Surrogate-model predictions

[estimated r²SCAN+rVV10] V3Ge (110) grown on TiC (100): work of separation (WoS) = 3.9 J/m^2
[estimated r²SCAN+rVV10] Fd-3m LaRh2(100) on R-3m RbLaO2(10-14) (remark: this method failed a lab check: work of separation): work of separation (WoS) = 1.29 J/m^2
[estimated r²SCAN+rVV10] Ta (110) grown on Mo2B (001): work of separation (WoS) = 5.64 J/m^2
[estimated r²SCAN+rVV10] rock salt-type LiCl (001) covered by Sb (0001) (remark: this method failed a lab check: a work of adhesion's change between two substrates): interfacial cleavage energy = 0.23 J/m^2
[estimated r²SCAN+rVV10] IrSi (011) grown on Te2O5 (001) (remark: this method failed a lab check: work of separation): work of separation (WoS) = 1.53 J/m^2
[estimated r²SCAN+rVV10] MgPd (110) grown on Li2Te (111) (remark: this method failed a lab check: work of separation): work of separation (WoS) = 0.68 J/m^2
[estimated r²SCAN+rVV10] wolframite-type MgWO4 (−111) covered by Pb (001) (remark: this method failed a lab check: a work of adhesion's change between two substrates): interfacial cleavage energy = 0.36 J/m^2
[estimated r²SCAN+rVV10] Ti2InN (0001) grown on BeTe (110) (remark: this method failed a lab check: work of separation): work of separation (WoS) = 2.2 J/m^2